| Formula | Space group | System | Functional | Remark | Result |
|---|---|---|---|---|---|
| rhombohedral GaSi3 | #160 | - | ML-r2SCAN | - | mean linear thermal expansion at 300 K 5 ppm/K |
| Fe3Mo on amorphous HfO2 | - | - | ML-r2SCAN | a learned potential made the glass; this method failed a lab check | effective work function 4.1 eV |
| Fm-3m Pt(111) on Cmc21 Al4CO4(010) | - | - | ML-r²SCAN+rVV10 with HSE06 band edges | this method failed a lab check | electron barrier 2.6 eV |
| non-crystalline Al23.9Mg12.4La11.5O26.1N26.1 | - | - | ML-r²SCAN+rVV10 | a learned potential made the glass | Young's modulus 125 GPa |
| orthorhombic MgAg2Au2 | #63 | - | ML-r2SCAN | - | predicted band gap 0.0 eV |
| cubic ThTe(100)/cubic ThO2(110) | - | - | ML-r²SCAN+rVV10 with HSE06 band edges | this method failed a lab check | electron barrier 1.1 eV |
| orthorhombic Mg2ZnSeS2(010) slab | #36 | from the bulk band edges | ML-r2SCAN | - | ionization energy 6.6 eV |
| Na3Ce2YSe6 | C2/m | - | ML-r2SCAN | - | electronic permittivity by r2SCAN 5.1 |
| cubic ordered Hf0.9375Ti0.0625O2 | #229 | - | ML-HSE06 | - | predicted band gap 4.2 eV |
| Bi2Ge2O7 | I-42d | Sn on Ge's site | an ML model of the study of a defect (r²SCAN, against HSE06's band edges) | further charges may be stable | defect's formation energy in mid-gap, under the growth that favours it 0.7 eV |
| La5Si3 contact to AlGaN2(10-10) | - | - | ML-r²SCAN with HSE06 band edges | this method failed a lab check | electron barrier 1.7 eV |
| Ac2Ge2O5 | P42/m | - | ML-DD-RSH-CAM with spin-orbit coupling | - | predicted band gap 3.7 eV |